Surrogate-model predictions

compound & space group & system & theory & result \\
\hline
monoclinic HfO2 & - & Ti at a site normally held by Hf in the first coordination shell of one Be atom in place of a host Hf atom & ML-HSE06 & charge-conserving binding energy for Be_Hf(0) + Ti_Hf(0) → Be_Hf–Ti_Hf(0) 0.44 eV \\
4H-SiC & P63mc & Te_Si-Mn_i pair & estimated HSE06 & complex binding energy for total charge -1 0.82 eV \\
ZnTe & F-43m & Mg on Zn's site next to Zr on Zn's site & surrogate HSE06 & fixed-charge binding energy (q = +2) 0.07 eV \\
zinc-blende GaAs & - & one Al atom in place of a host Ga atom in the first coordination shell of substitutional Si on the Ga site & ML-predicted HSE06 & binding energy (positive if they attract) (Al_Ga(0) + Si_Ga(+1) → Al_Ga–Si_Ga(+1)) -0.02 eV \\
BN & F-43m & Sn occupying one B site adjacent to the Si_B substitutional defect & ML-HSE06 & complex binding energy for total charge -1 1.27 eV \\
rhombohedral LaAlO3 & - & Y_Al-H_i complex & ML-estimated HSE06 & binding energy in the neutral charge state 0.19 eV \\
β-Si3N4 & - & Be in place of one Si atom paired with substitutional Zr on the Si sublattice & ML-estimated HSE06 & binding energy of the 0 complex 0.7 eV \\
β-Ga2O3 & - & nearest-neighbour configuration of an extra N atom between lattice sites and the K-on-Ga substitution & surrogate HSE06 & binding energy of the pair in charge state -1 1.49 eV \\
α-Al2O3 & - & lithium atom at an interstitial site beside iron at an aluminum site & ML-estimated HSE06 & fixed-charge binding energy for Fe_Al(0) + Li_i(+1) → Fe_Al–Li_i(+1) 0.12 eV \\
cubic GaP & - & nearest-neighbor pair of Y at a Ga site and Cl at a P site & ML-HSE06 & complex binding energy, Cl_P(0) + Y_Ga(0) → Cl_P–Y_Ga(0) 0.51 eV \\
wurtzite AlN & P63mc & nearest-neighbor pair of a Li atom at an interstitial site and an As atom occupying a N site & ML-estimated HSE06 & energy gain upon As_N(0) + Li_i(+1) → As_N–Li_i(+1) 0.23 eV \\
alpha-quartz SiO2 & - & nearest-neighbor pair of a Li atom at an interstitial site and a K_Si substitution & surrogate HSE06 & neutral-state association energy 7.85 eV \\
silicon & - & single Pd atom replacing Si as a nearest neighbour of one In atom in place of a host Si atom & estimated HSE06 & neutral-state association energy 1.21 eV \\
hexagonal GaN & - & Nb_Ga-H_i pair & ML-HSE06 & charge-neutral pair binding energy 1.69 eV \\
hexagonal La2O3 & - & C on O's site next to Se on O's site & ML-predicted HSE06 & binding energy for E_F pinned at the conduction band's bottom 0.28 eV \\
zircon, ZrSiO4 & - & one Sr atom in place of a host Zr atom and Be at an interstitial site on neighbouring sites & ML-HSE06 & binding energy for E_F pinned at the valence band's top 0.15 eV \\
wurtzite BeO & P63mc & Ge_Be-Li_Be pair & ML-HSE06 & binding energy (attraction positive) for Ge_Be(+2) + Li_Be(-1) → Ge_Be–Li_Be(+1) 1.32 eV \\
monoclinic ZrO2 & - & single Ga atom replacing Zr in the first coordination shell of Lu on the Zr sublattice & surrogate HSE06 & fixed-charge binding energy (q = 0) 1.42 eV \\
zinc-blende SiGe & - & Li_i defect adjacent to Al at a site normally held by Ge, an ordered alloy & surrogate HSE06 & complex binding energy, Al_Ge(-1) + Li_i(+1) → Al_Ge–Li_i(0) 0.45 eV \\
rutile GeO$_2$ & - & defect pair of a Zr dopant on a Ge site and vanadium in an interstitial position & surrogate hybrid DFT (HSE06) & complex binding energy (positive if bound) for ($\mathrm{Zr_{Ge}}$–$\mathrm{vanadium_{i}}$) (q = +1) formed from $\mathrm{Zr_{Ge}}$ (q = 0) + $\mathrm{vanadium_{i}}$ (q = +1) 0.36 eV \\
C & Fd-3m & vacancy of C next to interstitial Co & ML-predicted HSE06 & energy gain upon v_C(0) + Co_i(+1) → v_C–Co_i(+1) 3.79 eV \\
MgO & Fm-3m & Cl on O's site next to Ga on Mg's site & ML-predicted HSE06 & neutral complex dissociation energy 2.12 eV \\
cassiterite (SnO2) & - & F on O's site next to Lu on Sn's site & estimated HSE06 & complex binding energy for total charge +1 0.54 eV \\
wurtzite ZnO & P63mc & Si on Zn's site next to interstitial C & ML-HSE06 & E_B (neutral) 0.37 eV \\